Properties predicted by machine learning (not first-principles results)

Compound	Symmetry	System	Method	Remark	Result
Ba(110) on V-ended VB2(0001) (aluminium diboride structure)	-	-	ML-r2SCAN+rVV10	this method failed a lab check	work of separation 2.00 J m-2
Cd2Sn2SbAs3	C2	(11-2) face	ML-r2SCAN	-	surface energy σ 0.52 J m-2
Ti3GaTc3C4	P31m	-	ML-PBEsol	-	ρ(300 K) 65 uOhm cm
PdGa15O17F15	P2	-	ML-r2SCAN+rVV10	-	formation energy -2.37 eV atom⁻¹